Output of a DFT surrogate for real and hypothetical materials (not simulated directly):

Pt (001)/Ti₂N (110) interface by ML-r2SCAN+rVV10 (remark: this method failed a lab check) → ideal work of separation 5.0 J m⁻²
Cu (001)/Ta₂Si (112) interface by ML-r2SCAN+rVV10 (remark: this method failed a lab check) → ideal work of separation 3.7 J m⁻²
Co (0001)/YAlO₃ (100) interface by ML-r2SCAN+rVV10 (remark: this method failed a lab check) → ideal work of separation 1.4 J m⁻²
Tl(0001) on TiAl-ended Ti3AlN(001) (antiperovskite structure) by ML-r2SCAN+rVV10 (remark: this method failed a lab check) → ideal work of separation 1.5 J m⁻²
Al (001)/Ti₂N (101) interface by ML-r2SCAN+rVV10 (remark: this method failed a lab check) → ideal work of separation 2.8 J m⁻²
Ir (111)/MoC (10−10) interface by ML-r2SCAN+rVV10 (remark: this method failed a lab check) → ideal work of separation 5.1 J m⁻²
Ga (010)/SrHfO₃ (001) interface by ML-r2SCAN+rVV10 (remark: this method failed a lab check) → ideal work of separation 1.2 J m⁻²
Pd (001)/K-terminated KMgF₃ (001) interface by ML-r2SCAN+rVV10 (remark: this method failed a lab check) → ideal work of separation 0.4 J m⁻²
Sb (0001)/YTaO₄ (−111) interface by ML-r2SCAN+rVV10 (remark: this method failed a lab check) → ideal work of separation 0.3 J m⁻²
Ti(0001) on KBr(110) (rock salt structure) by ML-r2SCAN+rVV10 (remark: this method failed a lab check) → ideal work of separation 0.7 J m⁻²
Zr (0001)/Nb₂C (01−12) interface by ML-r2SCAN+rVV10 (remark: this method failed a lab check) → ideal work of separation 3.9 J m⁻²
Ag (001)/Sc₂O₃ (110) interface by ML-r2SCAN+rVV10 (remark: this method failed a lab check) → ideal work of separation 0.8 J m⁻²
Rh (001)/Ta₂C (01−11) interface by ML-r2SCAN+rVV10 (remark: this method failed a lab check) → ideal work of separation 5.2 J m⁻²
Sn (100)/B-terminated VB₂ (0001) interface by ML-r2SCAN+rVV10 (remark: this method failed a lab check) → ideal work of separation 1.7 J m⁻²
Au (001)/N-terminated Ti₃AlN (001) interface by ML-r2SCAN+rVV10 (remark: this method failed a lab check) → ideal work of separation 2.8 J m⁻²
Ag (001)/BeAl₂O₄ (100) interface by ML-r2SCAN+rVV10 (remark: this method failed a lab check) → ideal work of separation 1.2 J m⁻²